These calculated values have been blurred a little, so none is exact

1. wurtzite gallium nitride, Fe_Ga-Zn_Ga associate: approximate HSE06 transition level ε(0/−) measured from the VBM 0.92 eV
2. α-quartz SiO2 (P3221), interstitial H: approximate HSE06 transition level ε(+/−) measured from the VBM 4.87 eV
3. tetragonal tin monoxide, Ga_Sn-Y_Sn associate: approximate HSE06 transition level ε(2+/0) measured from the VBM 0.26 eV
4. 4H-SiC (P63mc), P on C's site next to vanadium (V, which isn't a vacancy) on Si's site: approximate HSE06 transition level ε(2+/+) measured from the VBM 0.74 eV
5. α-alumina (R-3c), Ca_Al-Si_Al associate: approximate HSE06 transition level ε(+/0) measured from the VBM 1.12 eV
6. monoclinic ordered Hf0.5Zr0.5O2 (Pc), V_O-V_Zr associate, ordered alloy structure: approximate HSE06 (remark: the host may rearrange around v_O–v_Zr(0)) transition level ε(0/2−) measured from the VBM 1.39 eV
7. diamond (carbon), Ge_C-Mg_C associate: approximate HSE06 transition level ε(0/−) measured from the VBM 4.28 eV
8. monoclinic hafnium oxide, S_O-O_i associate: approximate HSE06 (remark: S_O–O_i(0) has rearranged away from the named sites) transition level ε(0/2−) measured from the VBM 3.95 eV
9. cubic boron arsenide, V_As defect: approximate HSE06 (remark: v_As(0) can rearrange into a lower defect; v_As(-1) can rearrange into a lower defect) transition level ε(0/−) measured from the VBM 1.24 eV
10. beta-gallium oxide (C2/m), In_Ga-Ti_Ga associate: approximate HSE06 transition level ε(+/0) measured from the VBM 3.41 eV
11. zinc-blende GaSb (F-43m), Si on Sb's site next to a vacancy of Sb: approximate HSE06 (remark: Si_Sb–v_Sb(-2) can rearrange into a lower defect; the host may rearrange around Si_Sb–v_Sb(-2); Si_Sb–v_Sb can rearrange into a lower defect) transition level ε(0/2−) measured from the VBM 0.54 eV
12. 2H-tungsten diselenide (P63/mmc), Cl_Se defect: approximate HSE06 transition level ε(+/0) measured from the VBM 1.36 eV
13. monoclinic zirconia, Ge_Zr-Sc_Zr associate: approximate HSE06 transition level ε(−/3−) measured from the VBM 3.56 eV
14. diamond cubic silicon, Au_Si-Na_i associate: approximate HSE06 (remark: at or just beyond a band edge in HSE06) transition level ε(2+/+) measured from the VBM -0.32 eV
15. ZnTe (F-43m), Cl on Te's site next to a vacancy of Te: approximate HSE06 (remark: the host may rearrange around Cl_Te–v_Te(+1)) transition level ε(3+/+) measured from the VBM 0.58 eV
16. monoclinic IGZO (P2/m), V_O-V_Zn associate, ordered alloy structure: approximate HSE06 (remark: at or just beyond a band edge in HSE06) transition level ε(0/2−) measured from the VBM 3.14 eV